{"compound": "orthorhombic Fe₃Al₂Si₄(010) grown on fcc Cu(111), coincidence cell 4", "method": "ML-r2SCAN+rVV10", "remark": "this method failed a lab check", "interface separation energy [J/m2]": 3.2}
{"compound": "oP₁₀-CrB₄(101) grown on tetragonal BaAu₂O₄(112)", "method": "ML-r2SCAN+rVV10", "remark": "this method failed a lab check", "interface separation energy [J/m2]": 4.1}